Surrogate-model predictions

Crystal	Theory	Remark	Ideal work of separation (W_sep) [J m⁻²]
NbO(110) (Pm-3m)/SrMg(110) (Pm-3m)	estimated r2SCAN+rVV10	-	1.6
Fm-3m Al(111) on P-3m1 Sm2O2Se(01-11)	estimated r2SCAN+rVV10	this method failed a lab check: work of separation	1